{"compound": "Er2Mn2Pd6S11", "space_group": "Pmmn", "method": "ML-r2SCAN meta-GGA", "Poisson ratio (ν)": 0.353}
{"compound": "BaGdBr₅", "space_group": "No. 15", "method": "ML-r²SCAN+rVV10", "C12 [GPa]": 22}
{"compound": "MgNi3Ge2", "space_group": "P-3m1", "method": "ML-r2SCAN meta-GGA", "transport spin polarization [%]": 24}
{"compound": "ZnS₂", "space_group": "No. 14", "method": "ML-r2SCAN meta-GGA", "refractive index n": 2.45}
{"compound": "ZrO₂(001) (P4₂/nmc)/SrBr₂(100) (P4/n)", "method": "ML-r²SCAN+rVV10", "shortest nearest-neighbour distance across the interface [Å]": 2.47}
{"compound": "LaY19Cr3O39", "space_group": "R-3", "method": "ML-r2SCAN meta-GGA", "estimated volumetric deformation potential of the energy gap [eV]": -0.08}
{"compound": "CaMnBeP2", "space_group": "P-3m1", "system": "(0001) surface, from the bulk band edges", "method": "ML-r²SCAN+rVV10", "electron affinity χ [eV]": 3.66}
{"compound": "Ca₂GdInCl₄", "space_group": "No. 10", "method": "ML-r²SCAN+rVV10", "cV(298 K) [J g⁻¹ K⁻¹]": 0.396}
{"compound": "Cs3InSe3", "space_group": "P21/c", "method": "ML-r²SCAN+rVV10", "electron DOS effective mass [m_e]": 0.31}
{"compound": "Ta₆Mn₅Ir", "space_group": "No. 71", "method": "ML-r2SCAN meta-GGA", "V/N [A^3/atom]": 14.5}
{"compound": "La₂Zr₂CN₂O₆", "space_group": "No. 2", "method": "ML-r²SCAN shifted to the HSE06 gap", "ideal solar conversion efficiency of a 0.5 micron thick PV cell without phonon-assisted absorption [%]": 0.1}
{"compound": "Ba₁₂Na₇Mn₂OF", "space_group": "No. 115", "method": "ML-r²SCAN+U", "root-mean-square Fermi velocity [×10⁵ m/s]": 2.09}
{"compound": "Ga8H6Br2RhRu2", "space_group": "C2/m", "method": "ML-r²SCAN+rVV10", "bulk modulus B [GPa]": 38}
{"compound": "SrSO4", "space_group": "P21/c", "system": "at 300 K", "method": "ML-r2SCAN meta-GGA", "Γ_4ph as a percentage of Γ_total for heat-carrying phonons": 19.3}
{"compound": "Y₂PdPt₆Si₄", "space_group": "No. 166", "method": "ML-r2SCAN meta-GGA", "ε2 at 0.5 eV excluding the intraband (Drude) term": 60}
{"compound": "Bi₂AgCuF₈", "space_group": "No. 2", "method": "ML-r²SCAN and HSE06", "centre of the most intense infrared absorption band [cm-1]": 191}